Estimated by a model fitted to DFT

| formula | functional | remark | result |
|---|---|---|---|
| I4/mmm Pt2Si(112) on C2/c BiO2(100) | surrogate r2SCAN+rVV10 | this method failed a lab check: work of separation | work of interfacial separation 1.5 J m-2 |
| tetragonal Mn₂Au(110) grown on rhombohedral KLaO₂(0001) | surrogate r2SCAN+rVV10 | this method failed a lab check: work of separation | work of interfacial separation 0.3 J m-2 |
| Fd-3m LaRh2(100) on F-43m GaAs(110) | surrogate r2SCAN+rVV10 | this method failed a lab check: work of separation | work of interfacial separation 2.1 J m-2 |
| rhombohedral PdCoO₂(011̄2) grown on γ′-Cu₃Al(100) | surrogate r2SCAN+rVV10 | - | work of interfacial separation 2.3 J m-2 |
| CsCl-type YbIn(110) grown on hexagonal Ru₇B₃(112̄0) | surrogate r2SCAN+rVV10 | - | work of interfacial separation 3.5 J m-2 |
| L10 NbIr(100) grown on rhombohedral Ba₃Nb₂O₈(011̄2) | surrogate r2SCAN+rVV10 | this method failed a lab check: work of separation | work of interfacial separation 1.4 J m-2 |
| rhombohedral KErTe₂(101̄1) grown on tetragonal KN₃(112) | surrogate r2SCAN+rVV10 | - | work of interfacial separation 0.3 J m-2 |
| fluorite-type PtIn₂(111) grown on cubic ZrN(100) | surrogate r2SCAN+rVV10 | - | work of interfacial separation 1.5 J m-2 |
| tetragonal VNi₃(001) grown on cubic LaRu₂(100) | surrogate r2SCAN+rVV10 | - | work of interfacial separation 4 J m-2 |
| NaCl-type LiH(100) grown on kesterite Cu₂ZnSnS₄(001) | surrogate r2SCAN+rVV10 | - | work of interfacial separation 0.7 J m-2 |
| R-3c LaCuO3(11-20) on P63/mmc AlTi4N3(0001) | surrogate r2SCAN+rVV10 | - | work of interfacial separation 7.3 J m-2 |
| hexagonal Ti₂GaC(0001) grown on MoSi2-type TaNi₂(001) | surrogate r2SCAN+rVV10 | - | work of interfacial separation 4.9 J m-2 |
| cubic Cs₂TeCl₆(111) grown on rhombohedral BaTiF₆(112̄0) | surrogate r2SCAN+rVV10 | - | work of interfacial separation 0.2 J m-2 |
| tetragonal HfO₂(001) grown on cubic Ar(100) | surrogate r2SCAN+rVV10 | - | work of interfacial separation 0.2 J m-2 |
| Ca(001) on Sr-ended SrMoO3(001) (cubic perovskite structure) | surrogate r2SCAN+rVV10 | this method has passed no lab check, and failed one on pairs that react | work of separation (WoS) 0.8 J m-2 |
| tetragonal CuMnAs(100) grown on tetragonal Bi₂O₂Se(101) | surrogate r2SCAN+rVV10 | this method failed a lab check: work of separation | work of interfacial separation 1.1 J m-2 |